Predictions of a model fitted to DFT for known or invented materials (not calculations)

Within ML-r2SCAN+rVV10 with HSE06 band edges, the cubic Ge(110)/α-Li2O(111) heterojunction is found to have a valence band offset ΔEv (positive if lower in the substrate) of 1.19 eV.
Fm-3m CaF2(111) on R-3m KErS2(0001) was studied in ML-r2SCAN+rVV10 with HSE06 band edges (remark: 4f levels left out), where its valence band offset ΔEv (positive if lower in the substrate) equals -6.85 eV.
Within ML-r2SCAN+rVV10 with HSE06 band edges, Cmcm Gd3NbO7(111) on Fm-3m Li2S(111) (remark: 4f levels left out) is found to have a valence band offset ΔEv (positive if lower in the substrate) of -1.00 eV.
Within ML-r2SCAN+rVV10 with HSE06 band edges, P3121 Se(10-10) on R-3c Al2O3(0001) is found to have a valence band offset ΔEv (positive if lower in the substrate) of 1.65 eV.
the trigonal BeF2(10-10)/tetragonal Cu2ZnGeSe4(101) heterojunction was studied in ML-r2SCAN+rVV10 with HSE06 band edges, where its valence band offset ΔEv (positive if lower in the substrate) equals -6.37 eV.
the orthorhombic Ca2Ge(100)/orthorhombic KAuO2(011) heterojunction was studied in ML-r2SCAN+rVV10 with HSE06 band edges, where its valence band offset ΔEv (positive if lower in the substrate) equals 2.46 eV.
the cubic SrZrO3(100)/cubic RuS2(100) heterojunction was studied in ML-r2SCAN+rVV10 with HSE06 band edges, where its valence band offset ΔEv (positive if lower in the substrate) equals -0.25 eV.
Within ML-r2SCAN+rVV10 with HSE06 band edges, the zircon-type ThSiO4(100)/orthorhombic Si2CN4(100) heterojunction is found to have a valence band offset ΔEv (positive if lower in the substrate) of -1.53 eV.